Surrogate-model predictions

Calculations on P63/mmc PtSb(10-10) on Pm-3m HfIr3(100) with estimated r2SCAN+rVV10 yield an interfacial work of separation of 3 J m⁻².
Calculations on hexagonal MoN(10$\bar{1}$0)/cubic SrMg(110) with estimated r2SCAN+rVV10 yield an interfacial work of separation of 2.2 J m⁻².
Calculations on rhombohedral Ti$_2$O$_3$(0001)/TaN(10$\bar{1}$0) (P$\bar{6}$2m) with estimated r2SCAN+rVV10 yield an interfacial work of separation of 3.5 J m⁻².
With estimated r2SCAN+rVV10, we obtain for hexagonal Zr(10$\bar{1}$0)/rutile IrO$_2$(101) an interfacial work of separation of 6.5 J m⁻².
Calculations on hexagonal Tm(0001)/orthorhombic PtGe(001) with estimated r2SCAN+rVV10 yield an interfacial work of separation of 3.9 J m⁻².
With estimated r2SCAN+rVV10, we obtain for rhombohedral Ni$_3$Se$_2$(01$\bar{1}$2)/tetragonal BaHfN$_2$(001) (remark: this method failed a lab check: work of separation) an interfacial work of separation of 0.7 J m⁻².
With estimated r2SCAN+rVV10, we obtain for P-3m1 SiTe2(01-11) on P42/mnm IrO2(100) an interfacial work of separation of 2 J m⁻².
Calculations on TiAl(101) on PdSi(111) (MnP structure) with estimated r2SCAN+rVV10 (remark: this method has passed no lab check, and failed one on pairs that react) yield an interfacial work of separation of 3 J m⁻².
With estimated r2SCAN+rVV10, we obtain for cubic YH$_2$(110)/cubic Rb$_2$PbCl$_6$(110) (remark: this method failed a lab check: work of separation) an interfacial work of separation of 3 J m⁻².
With estimated r2SCAN+rVV10, we obtain for Fm-3m ScS(100) on Pm-3m AuZn(111) an interfacial work of separation of 1.4 J m⁻².
With estimated r2SCAN+rVV10, we obtain for cubic LaTe(100)/orthorhombic antiperovskite Sr$_3$SiO(010) (remark: this method failed a lab check: work of separation) an interfacial work of separation of 0.8 J m⁻².
Calculations on Cmc21 Cs2Se3(110) on P2/c GdTaO4(010) with estimated r2SCAN+rVV10 yield an interfacial work of separation of 0.4 J m⁻².